According to ML-DFT (r2SCAN), Zr3Sc on amorphous Al2O3 (remark: a learned potential made the glass; this method failed a lab check) has an effective work function of 3.59 eV.
According to ML-DFT (r2SCAN), crystalline Ta3Lu on amorphous Al2O3 with 7 O/nm² between them (remark: a learned potential made the glass; this method failed a lab check) has an effective work function of 3.45 eV.
At the ML-DFT (r2SCAN) level, NbLu in contact with a-HfO2, with 4.5 O/nm² at the interface (remark: a learned potential made the glass; this method failed a lab check) shows an effective work function of 3.39 eV.
According to ML-DFT (r2SCAN), crystalline SnHf on amorphous Al2O3 with 4.5 O/nm² between them (remark: a learned potential made the glass; this method failed a lab check) has an effective work function of 4.01 eV.
According to ML-DFT (r2SCAN), largely disordered Lu3Pd on amorphous HfO2 with 2 O/nm² between them (remark: a learned potential made the glass; this method failed a lab check) has an effective work function of 3.37 eV.
According to ML-DFT (r2SCAN), IrAg in contact with a-ZrO2 (remark: a learned potential made the glass; this method failed a lab check) has an effective work function of 4.15 eV.
At the ML-DFT (r2SCAN) level, PbV in contact with a-Al2O3 (remark: a learned potential made the glass; this method failed a lab check) shows an effective work function of 4.23 eV.
At the ML-DFT (r2SCAN) level, AlTi on amorphous HfO2 with 4.5 O/nm² between them (remark: a learned potential made the glass; this method failed a lab check) shows an effective work function of 3.72 eV.
At the ML-DFT (r2SCAN) level, crystalline Mn3Cu in contact with a-ZrO2 (remark: a learned potential made the glass; this method failed a lab check) shows an effective work function of 4.14 eV.
According to ML-DFT (r2SCAN), crystalline Ti3AlC4 on amorphous SiO2 (remark: a learned potential made the glass; this method failed a lab check) has an effective work function of 3.65 eV.
At the ML-DFT (r2SCAN) level, crystalline Mo3AlN4 on amorphous SiO2 (remark: a learned potential made the glass; this method failed a lab check) shows an effective work function of 3.63 eV.
At the ML-DFT (r2SCAN) level, ZrRu in contact with a-Al2O3 (remark: a learned potential made the glass; this method failed a lab check) shows an effective work function of 3.73 eV.
According to ML-DFT (r2SCAN), crystalline TiIrC2 in contact with a-ZrO2, with 7 O/nm² at the interface (remark: a learned potential made the glass; this method failed a lab check) has an effective work function of 4.23 eV.
According to ML-DFT (r2SCAN), ScLa on amorphous ZrO2 (remark: a learned potential made the glass; this method failed a lab check) has an effective work function of 3.59 eV.
At the ML-DFT (r2SCAN) level, Be3Pt on amorphous Al2O3 with 7 O/nm² between them (remark: a learned potential made the glass; this method failed a lab check) shows an effective work function of 4.07 eV.
According to ML-DFT (r2SCAN), Ga in contact with a-HfO2, with 7 O/nm² at the interface (remark: a learned potential made the glass; this method failed a lab check) has an effective work function of 4.36 eV.
At the ML-DFT (r2SCAN) level, largely disordered Ca3Au on amorphous HfSiO4 (remark: a learned potential made the glass; this method failed a lab check) shows an effective work function of 3.63 eV.
According to ML-DFT (r2SCAN), V in contact with a-HfSiO4 (remark: a learned potential made the glass; this method failed a lab check) has an effective work function of 4.08 eV.
At the ML-DFT (r2SCAN) level, largely disordered Sc3Pt on amorphous ZrO2 with 4.5 O/nm² between them (remark: a learned potential made the glass; this method failed a lab check) shows an effective work function of 3.47 eV.
At the ML-DFT (r2SCAN) level, Cu3Be in contact with a-ZrO2 (remark: a learned potential made the glass; this method failed a lab check) shows an effective work function of 3.99 eV.
According to ML-DFT (r2SCAN), crystalline Y3WN4 on amorphous ZrO2 with 7 O/nm² between them (remark: a learned potential made the glass; this method failed a lab check) has an effective work function of 3.86 eV.
According to ML-DFT (r2SCAN), Al3Ta in contact with a-SiO2 (remark: a learned potential made the glass; this method failed a lab check) has an effective work function of 3.98 eV.
At the ML-DFT (r2SCAN) level, crystalline RhTi in contact with a-HfSiO4 (remark: a learned potential made the glass; this method failed a lab check) shows an effective work function of 4.25 eV.
According to ML-DFT (r2SCAN), CoV in contact with a-HfSiO4, with 4.5 O/nm² at the interface (remark: a learned potential made the glass; this method failed a lab check) has an effective work function of 4.68 eV.